# Neural-network predictions for known or invented materials (not simulated directly)

[ML-r²SCAN] Nb3 Rh3 Ti2 (Pmmm): ε_2^inter(1.5 eV) = 40
[ML-r²SCAN] Rh4 Sc1 Sn3 Y2 (P-4m2): ε_2^inter(1.5 eV) = 17
[ML-r²SCAN] Pd3 Sn2 Ti1 (P4/mmm): ε_2^inter(1.5 eV) = 29
[ML-r²SCAN] Cu2 Mg8 Sn1 (Imm2): ε_2^inter(1.5 eV) = 42
[ML-r²SCAN] Co8 Mn3 Ni2 (P2/m): ε_2^inter(1.5 eV) = 25
[ML-r²SCAN] Cu1 Ga2 Ge1 (Cmcm): ε_2^inter(1.5 eV) = 52
[ML-r²SCAN] Ag2 Bi1 In1 (R-3m): ε_2^inter(1.5 eV) = 27
[ML-r²SCAN] Er1 Pd2 Rh3 (P6/mmm): ε_2^inter(1.5 eV) = 34
[ML-r²SCAN] La3Cu2Ga (P4/mmm): ε_2^inter(1.5 eV) = 24
[ML-r²SCAN] Ba1 Ga1 Pd5 Si1 (P-62m): ε_2^inter(1.5 eV) = 21
[ML-r²SCAN] B1 Fe1 Mo1 Ta1 (F-43m): ε_2^inter(1.5 eV) = 29
[ML-r²SCAN] Al3 Co2 Cu1 Y3 (P-62m): ε_2^inter(1.5 eV) = 26